Predictions of a model fitted to DFT for real and hypothetical materials (not simulated directly):

When indium phosphide (110) on top of chromium germanium telluride (0001) is calculated with ML-r2SCAN+rVV10 with HSE06 band edges, the valence offset (film less substrate) is -0.21 eV.
When ruthenium disulfide (100) on top of ScAl3N4(010) [wurtzite (11-20)] is calculated with ML-r2SCAN+rVV10 with HSE06 band edges, the valence offset (film less substrate) is 0.87 eV.
We ran ML-r2SCAN+rVV10 with HSE06 band edges on YCuO2(10-10) on top of tantalum pentoxide (110) and found that its valence offset (film less substrate) is 1.65 eV.
We ran ML-r2SCAN+rVV10 with HSE06 band edges on I41/a SrZnF4(101) on Pnma LaF3(010) and found that its valence offset (film less substrate) is 0.32 eV.
When tin monoxide (001) on top of hafnium trisulfide (001) is calculated with ML-r2SCAN+rVV10 with HSE06 band edges, the valence offset (film less substrate) is 1.77 eV.
When Ga4GeO8(001) on top of disilicon dinitride oxide (110) is calculated with ML-r2SCAN+rVV10 with HSE06 band edges, the valence offset (film less substrate) is -1.02 eV.
We ran ML-r2SCAN+rVV10 with HSE06 band edges on potassium iodide (110) on top of strontium zinc oxide (101) and found that its valence offset (film less substrate) is -0.18 eV.
We ran ML-r2SCAN+rVV10 with HSE06 band edges on R-3m RbTmO2(0001) on Fm-3m Na2Se(111) (remark: 4f levels left out) and found that its valence offset (film less substrate) is 1.36 eV.